{"formula": "YbAl3Ge3", "sg": "R-3", "case": "(0001) surface", "xc": "ML-RPBE", "adsorption energy of Cl by RPBE [eV]": -1.64}
{"formula": "CaCuAu4Zn2", "sg": "R-3m", "case": "(12-35) surface", "xc": "an ML model of the study of adsorption in HSE06+D4 (starting from r2SCAN's structures)", "adsorption energy of F by HSE06+D4 [eV]": -1.55}
{"formula": "CsLi3Y2S5", "sg": "Cmcm", "case": "(001) surface", "xc": "ML-RPBE", "adsorption energy of H by RPBE [eV]": 1.43}
{"formula": "Ca6PtZn5", "sg": "Cmmm", "case": "(100) surface", "xc": "an ML model of the study of adsorption in HSE06 (starting from r2SCAN's structures)", "adsorption energy of H by HSE06 [eV]": -0.58}
{"formula": "CuV9O15", "sg": "P-1", "case": "(101) surface", "xc": "an ML model of the study of adsorption in HSE06+D4 (starting from r2SCAN's structures)", "adsorption energy of CO by HSE06+D4 [eV]": -1.38}
{"formula": "LaCd2Sn3", "sg": "C2/m", "case": "(11-3) surface", "xc": "ML-r²SCAN", "adsorption energy of H by r2SCAN [eV]": 0.04}
{"formula": "(112)-oriented V₂MnFe surface", "sg": "P4/mmm", "xc": "ML-RPBE", "adsorption energy of N by RPBE [eV]": -1.86}
{"formula": "(10-10)-oriented YZn₅ surface", "sg": "P6/mmm", "xc": "ML-RPBE", "adsorption energy of O by RPBE [eV]": -2.27}
{"formula": "(100)-oriented Sc₂Au₆In surface", "sg": "C2/m", "xc": "ML-RPBE", "adsorption energy of C by RPBE [eV]": 3.57}
{"formula": "(20-1)-oriented Pt₄AuB surface", "sg": "C2/c", "xc": "ML-RPBE", "adsorption energy of OH by RPBE [eV]": 0.40}
{"formula": "PtAsP", "sg": "Pbcn", "case": "(001) surface", "xc": "an ML model of the study of adsorption in HSE06+D4 (starting from r2SCAN's structures)", "adsorption energy of H2O by HSE06+D4 [eV]": -0.74}
{"formula": "(010)-oriented La₅Co₉NiSi₅ surface", "sg": "Pmn2₁", "xc": "ML-r²SCAN", "adsorption energy of OH by r2SCAN [eV]": -2.18}
{"formula": "SrY24Cu7Te16", "sg": "P4/mmm", "case": "(211) surface", "xc": "ML-RPBE", "adsorption energy of OH by RPBE [eV]": -2.10}
{"formula": "LiMgPdIn3", "sg": "P63mc", "case": "(10-10) surface", "xc": "ML-RPBE", "adsorption energy of H by RPBE [eV]": 0.05}
{"formula": "(103)-oriented OsTi₂B₃ surface", "sg": "P4/mmm", "xc": "ML-RPBE", "adsorption energy of N by RPBE [eV]": -1.66}
{"formula": "(113)-oriented ordered MnHg₀.₅Cd₀.₅ surface", "sg": "P4/mmm", "xc": "an ML model of the study of adsorption in HSE06 (starting from r2SCAN's structures)", "adsorption energy of Cl by HSE06 [eV]": -1.51}
{"formula": "(0001)-oriented Co₂Se₂₅Br₄₈ surface", "sg": "R3m", "xc": "ML-r²SCAN", "adsorption energy of C by r2SCAN [eV]": 4.45}
{"formula": "(110)-oriented VReFeSi surface", "sg": "F-43m", "xc": "ML-RPBE", "adsorption energy of O by RPBE [eV]": -1.18}
{"formula": "(11-21)-oriented Hf₆RuIn₂ surface", "sg": "P-62m", "xc": "ML-RPBE", "adsorption energy of OH by RPBE [eV]": -2.26}
{"formula": "(110)-oriented Mn₄Cr₅ surface", "sg": "I4/mmm", "xc": "ML-RPBE", "adsorption energy of CO by RPBE [eV]": -1.64}
{"formula": "(101)-oriented Fr₂YCl₅ surface", "sg": "P4/mmm", "xc": "an ML model of the study of adsorption in HSE06 (starting from r2SCAN+rVV10's structures)", "adsorption energy of CO by HSE06 [eV]": -0.10}
{"formula": "(001)-oriented Cu₂Au₂O₅ surface", "sg": "I4₁/a", "xc": "ML-RPBE", "adsorption energy of H by RPBE [eV]": -1.22}
{"formula": "(111)-oriented beta-Co surface", "xc": "ML-BEEF-vdW, on RPBE's structures", "adsorption energy of O by BEEF-vdW [eV]": -0.15}
{"formula": "(001)-oriented KRuP surface", "sg": "P4/nmm", "xc": "an ML model of the study of adsorption in HSE06 (starting from r2SCAN's structures)", "adsorption energy of NH3 by HSE06 [eV]": -0.38}
{"formula": "(001)-oriented Hf₄ON surface", "sg": "P2₁/c", "xc": "an ML model of the study of adsorption in HSE06 (starting from r2SCAN's structures)", "adsorption energy of Cl by HSE06 [eV]": -2.91}
{"formula": "(112)-oriented AgGa₃As₂S₂ surface", "sg": "P-4m2", "xc": "an ML model of the study of adsorption in HSE06 (starting from r2SCAN+rVV10's structures)", "adsorption energy of O by HSE06 [eV]": 1.26}
{"formula": "(10-12)-oriented PdAu₂ surface", "sg": "P-3m1", "xc": "ML-RPBE", "adsorption energy of H by RPBE [eV]": -0.03}
{"formula": "(001)-oriented ordered Mg₀.₅Zn₀.₅AgGa surface", "sg": "P2₁/m", "xc": "ML-RPBE", "adsorption energy of H by RPBE [eV]": 0.29}
{"formula": "(10-14)-oriented Co₃S₄ surface", "sg": "R-3m", "xc": "ML-RPBE", "adsorption energy of H by RPBE [eV]": -0.04}
{"formula": "(010)-oriented Cs₂MgSiS₄ surface", "sg": "Pmn2₁", "xc": "an ML model of the study of adsorption in HSE06 (starting from r2SCAN's structures)", "adsorption energy of O by HSE06 [eV]": 1.99}
{"formula": "(001)-oriented NbFe₂Rh₃ surface", "sg": "P4/mmm", "xc": "ML-RPBE", "adsorption energy of CO by RPBE [eV]": -1.55}
{"formula": "(331)-oriented Co₆MnO₈ surface", "sg": "Fm-3m", "xc": "an ML model of the study of adsorption in HSE06 (starting from r2SCAN's structures)", "adsorption energy of OH by HSE06 [eV]": -0.30}